Estimates, from a fitted model

Table. ML-estimated highest phonon frequency [cm⁻¹].
ZrSrGe3O9 911
Sr3Na2GaO8 766
Ba4Re2Rh3Cl5O14 881
NiVHf6H14Br4 1554
Sn4Ba7Br2O15 691
Zn0.91Fe0.09S 339
CdAsS3 406
InSb0.13P0.87 324
Ca2H2Cr2OF10 1417
Zn0.36Ni0.64Cu2GeSe4 284
SiNiSe (R-3m) 408
La3IO4 518
PtCsN2 1226
PtCs3ICl6 314
CrFGa 370
CdCl2O6 1060
ZnGeSb2 237
Cd18Ba5Si13 286
BaGe2Ru2 (I4/mmm) 296
dinickel germanide 288
CuSb3I9 172
K2Si2P2O7F2 1143
MoCdCa2O6 778
Ba2TaFe0.95Cr0.05O6 796